{"compound": "silicon(100) contacted by Ta5B6, with interfacial H", "method": "ML-r2SCAN with HSE06 band edges", "remark": "this method failed a lab check", "Schottky barrier Φn [eV]": 0.50}
{"compound": "O-terminated diamond(111) contacted by LaRh3", "method": "ML-r2SCAN with HSE06 band edges", "remark": "this method failed a lab check", "Schottky barrier Φn [eV]": 4.25}
{"compound": "H-terminated diamond(111) contacted by YRh", "method": "ML-r2SCAN with HSE06 band edges", "remark": "this method failed a lab check", "Schottky barrier Φn [eV]": 3.49}
{"compound": "boron arsenide (001) contacted by Rh2Sb", "method": "ML-r2SCAN with HSE06 band edges", "remark": "this method failed a lab check", "Schottky barrier Φn [eV]": 1.47}